Machine-learning estimates, not calculations

{"formula": "monoclinic HfO2", "case": "1NN complex of substitutional N on the O site with an interstitial Be atom", "xc": "estimated HSE06", "binding energy associated with N_O(+2) + Be_i(+2) → N_O–Be_i(+4) [eV]": -0.81}
{"formula": "β-Si3N4", "case": "Re on Si's site next to Sc on Si's site", "xc": "ML-predicted HSE06", "remark": "shallow levels aren't counted", "transition level for -2/-3 relative to the VBM [eV]": 5.62}
{"formula": "α-Al2O3", "sg": "R-3c", "case": "Ti_Al-Cu_i complex", "xc": "surrogate HSE06", "remark": "shallow levels aren't counted", "0/-2 level relative to the VBM [eV]": 7.6}
{"formula": "ZrO2", "case": "Be_i, q = +2, tetragonal", "xc": "surrogate HSE06", "hopping barrier for long-range diffusion [eV]": 1.06}
{"formula": "LiTaO3", "sg": "R3c", "case": "Fe atom at an interstitial site with charge 0, rhombohedral", "xc": "estimated r2SCAN", "migration barrier [eV]": 0.82}
{"formula": "wurtzite GaN", "sg": "P63mc", "case": "Be atom at an interstitial site beside Lu in place of one Ga atom", "xc": "surrogate HSE06", "E_B (neutral) [eV]": 0.36}
{"formula": "silicon", "case": "first-neighbour pair formed by one Cl atom in place of a host Si atom and the O_i defect", "xc": "ML-estimated HSE06", "binding energy for all-neutral constituents [eV]": 0.81}
{"formula": "α-quartz SiO2", "case": "Sr on Si's site next to interstitial K", "xc": "estimated HSE06", "reaction energy gain for Sr_Si(0) + K_i(+1) → Sr_Si–K_i(+1) [eV]": 1.51}